Learned estimates of DFT results for known or invented materials (not first-principles results).

Task: estimate the ML-r2SCAN + SOC result for SrAl2SiO6 in C2/c, monoclinic.
Answer: r2SCAN gap with SOC 4.74 eV

Task: estimate the ML-r2SCAN+U result for MnSrF6 in P-1, triclinic.
Answer: ν 0.294

Task: estimate the ML-DFT (r2SCAN) result for cadmium hydroxychloride (Cd(OH)Cl) in R-3m, rhombohedral.
Answer: volume 15.9 Å^3/atom

Q: What does ML-r2SCAN+rVV10 give for HgAl2Te4 in Pc, monoclinic?
A: The hole effective mass along the c axis is 0.95 m_0.